Learned estimates of DFT results for known or invented materials

- C5H6N3Br in P-1, no. 2, phosphorus substitutional on nitrogen: ML-DD-RSH-CAM (remark: further charges may be stable) donor level (+/0) above Ev 1.13 eV
- Ru5O2 in C2/c: ML-PBEsol room-temperature resistivity 44.5 μΩ·cm
- La7Zr3Te8Ir2(001) surface in Pmmm, no. 47: ML-RPBE S adsorption energy (RPBE) -1.94 eV
- amorphous B2O3–BaO (58.7 mol% B2O3, 41.3 mol% BaO): ML-r2SCAN+rVV10 (remark: a learned potential made the glass) E_form -2.80 eV atom⁻¹
- β-Al1.5In0.25Ga0.25O3/β-(InxGa1−x)2O3 (x = 0.25) heterostructure, strained to β-Al0.5In0.25Ga1.25O3 (−201): an ML model of a dielectric-dependent hybrid + SOC (remark: this method failed a lab check) valence band step from β-In0.5Ga1.5O3 to β-Al1.5In0.25Ga0.25O3 -0.51 eV
- amorphous Hf65H35 (at.%, density 1.839 g/cm³): ML-r²SCAN (remark: a learned potential made the glass) ε(0) 15.4
- Rh2AlSb2(0001) surface in P-3m1, no. 164: ML-r²SCAN adsorption energy E_ads of O at the r2SCAN level 1.47 eV
- amorphous ZrO2–HfO2–BaO (62 mol% ZrO2, 33 mol% HfO2, 5 mol% BaO): ML-r2SCAN+rVV10 (remark: a learned potential made the glass) Young's modulus E 133 GPa
- Pd4AgAl in C2/m, no. 12: ML-r²SCAN formation energy per atom -0.42 eV atom⁻¹
- amorphous Ge27Si7Te40Se26 (at.%): ML-HSE06 (remark: a learned potential made the glass) predicted band gap (tail states excluded) 1.56 eV
- BiBrCl4(110) surface in C2/c, no. 15: ML-r2SCAN+rVV10 E_vac − E_VBM 7.68 eV
- Sc4HfZr3 in C2/m, no. 12: ML-r²SCAN formation energy per atom 0.07 eV atom⁻¹
- amorphous Si78Ti22 oxide: ML-r2SCAN with HSE06's shift (remark: a learned potential made the glass; this method failed a lab check) predicted Tauc-plot optical bandgap 4.97 eV
- Nb2Ir2Au(110) surface in P4/mbm, no. 127: ML-r²SCAN workfunction 4.62 eV
- Pt (111) on a Si2N2O (010) substrate: ML-r2SCAN+rVV10 with HSE06 band edges Schottky barrier height for electrons 4.69 eV
- amorphous La2O3 on 4H-SiC: ML-r2SCAN with hybrid band edges (remark: a learned potential made the glass; this method failed a lab check) conduction band step from 4H-SiC to La2O3 0.02 eV
- MgAuAl in Pnma, Al migration by the interstitial mechanism, path: the easiest: ML-r2SCAN on a learned potential's paths migration energy ΔEm 0.61 eV
- KTaO2(SeO4)·H2O in P21/c: ML-r²SCAN average LTC at 300 K excluding isotope scattering, from r2SCAN Boltzmann transport calculations 1.10 W/m·K
- P-3m1 Pr2O2S(0001) on P-4m2 InGaSb2(001) [zincblende (100)]: ML-r2SCAN+rVV10 (remark: this method failed a lab check) interface separation energy 0.61 J m⁻²
- GaP/AlAs0.9375P0.0625 on AlAs0.625P0.375(001): ML-HSE06 + SOC (remark: this method failed a lab check) conduction band step from GaP to AlAs0.9375P0.0625 -0.08 eV
- BiY2SbO8 in Cmmm: ML-r²SCAN hole eff. mass 2.10 m_0
- amorphous Si0.91Ge0.09O1.45N0.36: ML-r2SCAN+rVV10 (remark: a learned potential made the glass) E_form -2.40 eV atom⁻¹
- Ga2Te3 in Cc, no. 9, carriers: holes: ML-HSE06 with spin-orbit coupling where it matters, averaged at 300 K, over all directions ⟨mh*⟩ (HSE06) 0.46 m_0
- amorphous Ge20Te26S54 (at.%): ML-r2SCAN+rVV10 (remark: a learned potential made the glass) mass per unit volume 3.59 g/cc
- Er7Cu2As7PSe10 in Pnma: ML-r2SCAN+rVV10 (remark: 4f levels left out) predicted energy band gap 0.00 eV
- K16Hf7Te24Pb in P2_1/m, no. 11: ML-r2SCAN+rVV10 CBM effective mass 1.19 m_0
- HgxZn1−xS (x = 0.375)/GaAs heterostructure, strained to Al0.75Ga0.25P (001): ML-HSE06 + SOC (remark: this method failed a lab check) conduction band step from Hg0.375Zn0.625S to GaAs 0.71 eV
- Mg2AlHRu4O12 in P-1, no. 2: ML-r2SCAN, quasi-harmonic to first order average linear CTE at 300 K (r2SCAN) 5.5 10⁻⁶/K
- Rb2ZrSb2 in Ibam, no. 72: ML-r²SCAN electronic dielectric constant 6.91
- SrTm2S4 in P3m1, no. 156: ML-r2SCAN+rVV10 formation energy per atom -2.43 eV atom⁻¹
- CaLa2Zr6N9 in R-3m, no. 166: ML-r2SCAN, quasi-harmonic to first order average linear CTE at 300 K (r2SCAN) 7.8 10⁻⁶/K
- amorphous Si0.66Zn0.34O0.15N1.01: ML-r²SCAN (remark: a learned potential made the glass) ε(0) 10.0